MgK2F8 (P4/mcc), (112) surface / ML-r²SCAN / ionization energy: 8.31 eV
LiNbO3 (Pnma, No. 62), (0 1 0) surface plane / ML-r²SCAN / ionization energy: 6.42 eV
YLu7Mn2S14 (P3m1, No. 156), (21-30) surface plane / ML-r²SCAN / ionization energy: 5.35 eV
Sr2PuO4 (Pbca, No. 61), (0 0 1) surface plane / ML-r²SCAN / ionization energy: 2.97 eV
Rb2HgZn4As4 (Cmcm, No. 63), (1 0 0) surface plane / ML-r²SCAN / ionization energy: 3.16 eV
Na2NiBr4 (Pbam, No. 55), (1 0 1) surface plane / ML-r²SCAN / ionization energy: 6.16 eV
TlNaTe (P4/nmm), (102) surface / ML-r2SCAN+rVV10 / ionization energy: 4.14 eV
AsHS2 (Pna21), (010) surface / ML-r2SCAN+rVV10 / ionization energy: 6.09 eV